Surrogate-model predictions

We ran ML-HSE06 on the Te-on-O substitution with the La_Hf substitutional defect as its nearest neighbour in HfO2 in Pca21 and found that its fixed-charge binding energy for La_Hf(-1) + Te_O(+4) → La_Hf–Te_O(+3) is 1.35 eV.